Estimates, from a fitted model

For each compound: ML-estimated formation enthalpy per atom [eV/atom]; ML-estimated heat conductivity [W/(m K)]; ML-estimated rigidity modulus [gigapascals]
ordered Ba1.75Ca0.25O3 (R-3), -2.51 1.1 31.1
Ru2S3, -0.56 10 89
Ge2Ir, -0.29 18 41.8
terbium disulfide, -1.97 2.4 47.4
antimony pentabromide, -0.47 0.79 4.54
O0.4Pt0.6 (Im-3m), -0.23 36 58
Cu8GeZnS7, -0.38 1.0 30.2
VLi, 0.14 25 19.7
NbVO5 (Pnma), -2.60 4.1 41.5
Co4O9, -0.92 20 36.9
Ca2NiCrO6, -2.37 2.7 57
Ag3BiRb2S4, -0.59 0.34 15.6
Na0.7Cu0.2Co0.8O2, -1.36 3.8 29.9
Fe3Bi, 0.15 9 42.3
Ir4Cu, 0.04 75 156
HoH1.8O0.2 (Fm-3m), -1.05 29 57